Surrogate-model predictions

The nearest-neighbour pair of one P atom in place of a host In atom and Hf on the In sublattice in zinc-blende InP was studied in ML-estimated HSE06, where its energy gain upon Hf_In(+1) + P_In(+2) → Hf_In–P_In(+3) equals -0.55 eV.

Within estimated HSE06, the N-on-O substitution immediately neighbouring the Na interstitial in HfO2 (Pca21) is found to have an energy lowering upon pairing, N_O(+5) + Na_i(+1) → N_O–Na_i(+6) of -0.34 eV.

A complex of interstitial iron and an extra, interstitial hydrogen atom in bixbyite In2O3 (Ia-3) was studied in ML-estimated HSE06 (remark: shallow levels aren't counted), where its charge transition level (+4/+3) below the conduction band minimum equals 2.21 eV.

Within ML-estimated HSE06, Br in interstitial configuration with charge +1 in WS2 (bulk 2H) is found to have a long-range migration barrier of 0.69 eV.